# Neural-network predictions for known or invented materials (not calculations)

compound & symmetry & method & result \\
\hline
MgGaRhO4 & Pmmm & ML-r2SCAN & ε_elec from r2SCAN 4.85 \\
NaSrInTeO6 & I-4 & ML-r2SCAN & ε_elec from r2SCAN 3.76 \\
Rb3Sc9Si2Se6O15 & P63/mmc & ML-HSE06 & ε_inf 4.32 \\
BaAs (barium arsenide) & P-62m & ML-r2SCANh & ε_inf 6.87 \\
CsRaBiTeO6 & P4/nmm & ML-HSE06, on the structure from r2SCAN & ε_∞ (HSE06) 4.49 \\
MnPoO3 & P21/m & ML-HSE06 & ε_inf 4.81 \\
Mg4Mn3Hg2S9 (magnesium manganese mercury sulfide) & Cmmm & ML-HSE06 & ε_inf 6.09 \\
Be3ZnGa3AgTe9 & Pc & ML-HSE06 & ε_inf 7.98 \\
Rb2Hg3F8·H2O & Cm & ML-r2SCAN and r2SCAN+rVV10 & ε_inf 2.72 \\
Na3TaO4 (sodium tantalum oxide) & C2/c & ML-HSE06 & ε_inf 2.94 \\
MgSe & Fm-3m & ML-r2SCAN & ε_inf 5.81 \\
struvite-type KMgAsO4·6H2O & - & ML-HSE06 & ε_inf 2.26 \\
Sr2Hf3S8 (strontium hafnium sulfide) & C2/m & ML-HSE06 & ε_inf 5.37 \\
Rb8B2O7 & P21/c & ML-r2SCAN+U and HSE06 & ε_inf 2.55 \\
Na2CuAlAs2 (sodium copper aluminum arsenide) & Ibam & ML-HSE06 & ε_inf 8.3 \\
FrBi2F12 (francium bismuth fluoride) & P-1 & ML-r2SCAN+rVV10 and HSE06 & ε_inf 2.34 \\
BaSc2SnS4 (barium scandium tin sulfide) & I222 & ML-r2SCAN & ε_inf 8.6 \\
BaSr3Ta4F28 & P1 & ML-r2SCAN & ε_inf 2.27 \\
KBa4(BO3)3 & I-4m2 & ML-HSE06 & ε_inf 2.97 \\
Na2GdGeI7 & R3m & ML-HSE06 & ε_inf 4.26 \\
Na3AlVMo4Se12 & R-3m & ML-HSEsol & ε_inf 9.3 \\
CuBTeS & Cc & ML-r2SCAN & ε_inf 9.8 \\
Ta2O5 (tantalum oxide) & I4/mmm & ML-HSE06 & ε_inf 4.22 \\
Li2Si7 (lithium silicide) & Cm & ML-r2SCAN & ε_inf 12.5 \\
SrFeF5 (strontium iron fluoride) & P21/c & ML-r2SCAN+U and HSE06 & ε_inf 2.30 \\
Ba4SrF10 (barium strontium fluoride) & I4/m & ML-HSE06 & ε_inf 2.19 \\
CsAg2BV2O8 & P-3 & ML-HSE06 & ε_inf 3.64 \\
CaIn2CuO6 (calcium indium copper oxide) & R3 & ML-r2SCAN & ε_inf 8.1 \\
BaCaAg2Sb2 (barium calcium silver antimonide) & P-3m1 & ML-r2SCAN & ε_inf 14.0 \\
Be5Si5P4N6 & Cmcm & ML-r2SCAN & ε_inf 5.89 \\
Ta3Cd14P2Rh3O31 & P-1 & ML-HSE06 & ε_inf 4.48 \\
MgGaO(BO3) & Pnma & ML-r2SCAN & ε_inf 3.14 \\